Rough figures, taken from calculations and perturbed at random

At the approximate HSE06 level, the F_O-La_Hf pair in monoclinic HfO2 shows a binding energy associated with F_O(-1) + La_Hf(-1) → F_O–La_Hf(-2) of 0.56 eV. At the approximate HSE06 level, the Ge_Si-Zn_Si complex in c-Si shows a complex binding energy with E_F at the conduction band's bottom of -0.19 eV. At the approximate HSE06 level, the Si_Al-Si_Al complex in alpha-Al2O3 (R-3c) shows a Fermi-level-dependent binding energy at mid-gap of -0.32 eV. According to approximate HSE06, phosphorus replacing a silicon atom beside oxygen on the carbon site in 3C-SiC (F-43m) has a defect-pair binding energy for O_C(0) + P_Si(+1) → O_C–P_Si(+1) of 0.67 eV.